Estimated by a model fitted to DFT

Q: What does ML-hybrid DFT (HSE06) give for P_i diffusion in beryllia in P63mc (wurtzite, 1+ charge state)?
A: The migration barrier is 1.49 eV.

Task: estimate the estimated hybrid DFT (HSE06) result for Ar_i diffusion in hafnium orthosilicate in I41/amd (zircon-type, neutral charge state).
Answer: migration barrier 0.17 eV

Q: What does ML-DFT (r2SCAN) give for Sn migration by the interstitial mechanism in ZrO2 in P21/c (monoclinic, charge +2)?
A: The migration barrier is 2.41 eV.

Q: What does ML-predicted DFT (r2SCAN) give for F migration by the vacancy mechanism in SrTiO3 in I4/mcm (tetragonal, on O's site, paired with a vacancy of O, charge +3)?
A: The migration barrier is 0.63 eV.

Task: estimate the surrogate hybrid DFT (HSE06) result for S_i diffusion in aluminum arsenide (neutral charge state).
Answer: migration barrier 1.18 eV

Task: estimate the ML-predicted DFT (r2SCAN) result for diffusion of the As_O-v_O complex in yttrium aluminum garnet in Ia-3d (garnet, 3+ charge state).
Answer: migration barrier 1.96 eV

Task: estimate the ML-DFT (r2SCAN) result for C_i diffusion in cadmium telluride (2- charge state).
Answer: migration barrier 0.86 eV

Q: What does ML-predicted DFT (r2SCAN) give for N_i diffusion in zirconium orthosilicate in I41/amd (zircon-type, 1- charge state)?
A: The migration barrier is 1.21 eV.

Q: What does surrogate DFT (r2SCAN) give for diffusion of the Sn_Zr-v_Zr complex in zirconium mononitride in Fm-3m (rock-salt)?
A: The migration barrier is 3.55 eV.

Task: estimate the ML-estimated hybrid DFT (HSE06) result for As_i diffusion in silicon carbide in P63mc (4H, 1- charge state).
Answer: migration barrier 1.76 eV

Task: estimate the ML-hybrid DFT (HSE06) result for Be_i diffusion in lanthana in P-3m1 (hexagonal, neutral charge state).
Answer: migration barrier 1.14 eV

Task: estimate the ML-estimated DFT (r2SCAN) result for vanadium migration by the interstitial mechanism in SiGe in F-43m (ordered zinc-blende, charge 0).
Answer: migration barrier 1.44 eV

Task: estimate the estimated hybrid DFT (HSE06) result for Mo_i diffusion in indium(III) phosphide (2+ charge state).
Answer: migration barrier 1.3 eV

Task: estimate the surrogate DFT (r2SCAN) result for Y_i diffusion in ordered Hf0.5Zr0.5O2 in Pc (ordered ferroelectric, 3+ charge state).
Answer: migration barrier 2.31 eV

Task: estimate the ML-predicted hybrid DFT (HSE06) result for diffusion of the As_C-v_C complex in carbon in Fd-3m (diamond-cubic, 2- charge state).
Answer: migration barrier 7.66 eV

Task: estimate the ML-estimated DFT (r2SCAN) result for diffusion of the C_Te-v_Te complex in zinc telluride (neutral charge state).
Answer: migration barrier 1.91 eV